Hf3CoRh2Bi3 (001) surface [No. 62] / ML-RPBE / RPBE ΔE_ads(*H): -0.5 eV
amorphous Al32.8Si6.4La3.4O37.9N19.5 / ML-r2SCAN+rVV10 (remark: a learned potential made the glass) / mass density (ρ): 3.5 g/cm³
ordered Rb5SbS4Br0.5Cl1.5 (001) surface [No. 8] / ML-r2SCAN meta-GGA / surface energy per unit area: 0.2 J/m^2
amorphous Si23.2Al16.1O40.6N20 / ML-HSE06 hybrid DFT (remark: a learned potential made the glass) / predicted bandgap energy with band tails included: 4.5 eV
ZnSnAlInAs4 [No. 113] / ML-HSE06 hybrid DFT / predicted band gap E_g: 1.0 eV
Sr2Ni2GeP [Aem2] / ML-r2SCAN meta-GGA / formation energy per atom: -0.8 eV/atom
Ir6MnB3 [No. 186] / ML-DFT (PBEsol) / bulk modulus B: 298 GPa
Fe(110) bonded to CeO2(111) / ML-r2SCAN+rVV10 with HSE06 band edges / Schottky barrier to the conduction band: 0.7 eV
Sn(100)/NaBiO3(0001) interface / ML-r2SCAN+rVV10 with HSE06 band edges (remark: this method failed a lab check) / Schottky barrier to the conduction band: -0.7 eV
TbAs(100)/MgSe(100) interface, coincidence cell 2 / ML-r2SCAN+rVV10 with HSE06 band edges (remark: this method failed a lab check; 4f levels left out) / Schottky barrier to the conduction band: 1.1 eV
Mg2Mn(AsO4)2 [P21/c], Mg migration by the vacancy mechanism, charge: 2, path: the easiest / ML-HSE06 on a learned potential's paths / migration energy barrier: 1.9 eV
BaTiNi4P2O13 [No. 12] / ML-HSE06 hybrid DFT / predicted band gap E_g: 1.3 eV
amorphous Mg-Hf-O (cation ratio Mg:Hf = 74:26) / ML-r2SCAN+rVV10 (remark: a learned potential made the glass) / elastic modulus: 134 GPa
Ag2Al2SeTe3 [C2], Cd on Ag's site / ML-DD-RSH-CAM (remark: further charges may be stable) / E(-1/0) - E_VBM: 2.3 eV
HfRu(100)/ScTaO4(010) stack / ML-r2SCAN+rVV10 (remark: this method failed a lab check) / W_sep: 2.1 J/m^2
Os3Cu2S2 [No. 166] / ML-PBEsol + spin-orbit coupling / resistivity ρ at 300 K: 59 μΩ·cm